None of the values below was calculated or measured; each is a machine-learned estimate of what the named method would yield. Some random noise has been added.

For reference, the estimated r2SCAN meta-GGA segregation energy per atom (most stable interface position minus a position inside the semiconductor) for an extra hafnium atom between lattice sites at the junction of BaSi (relaxed from COD 2311051) and Si (001) (remark: an idealized interface) is -1.55 eV.
With exchange and correlation described by estimated r2SCAN meta-GGA, the segregation energy (final minus initial energy as the dopant leaves the semiconductor interior for the best interface site) for interstitial zinc at the junction of RhIn and Si (001) (remark: an idealized interface) is about -2.4 eV.
Evaluating the interfacial dopant segregation energy for sodium at an interstitial site at the plane of contact between TiCu2Al and Si (110) (remark: an idealized interface) with estimated r2SCAN meta-GGA gives about -1.8 eV.
For a single sodium interstitial at an interface site in the Ca5Ge3/Si (110) stack (remark: an idealized interface), the estimated r2SCAN meta-GGA segregation energy per atom (most stable interface position minus a position inside the semiconductor) is -0.68 eV.
Estimated r2SCAN meta-GGA | the PdSn3 (relaxed from COD 1536193)/Si (110) interface with one chromium atom in an interstitial position (remark: an idealized interface) | interfacial segregation energy | -1.45 eV
Estimated r2SCAN meta-GGA predicts the best-site segregation energy (interface minus semiconductor interior) for interstitial chlorine sitting between the ScPt3 film and the Si (001) surface (remark: an idealized interface) to be -3.0 eV.
This section concerns Zr5Ge3 on Ge (110) with interstitial silver at the interface (remark: an idealized interface), whose interface segregation energy (lowest-energy interface site minus semiconductor bulk site) in estimated r2SCAN meta-GGA is about -1.8 eV.
Our estimated r2SCAN meta-GGA estimate of the segregation energy (minimum dopant energy over interface sites minus its energy within the semiconductor) for the scandium interstitial in the interfacial region of ZrIr2 (relaxed from COD 1522490)/Si (001) (remark: an idealized interface) is about -2.03 eV.
For reference, the estimated r2SCAN meta-GGA energy of segregation (dopant at the optimal interface site minus dopant in the semiconductor) for one germanium atom in place of a host Si atom at the interface of Er3Si5 on Si (110) (remark: an idealized interface) is -0.4 eV.
If estimated r2SCAN meta-GGA is used for selenium occupying one Ge site at the buried interface of Cr-covered Ge (111) (remark: an idealized interface), the resulting interface segregation energy (referenced to the dopant inside the semiconductor, negative if the best interface site attracts it) is -2.0 eV.
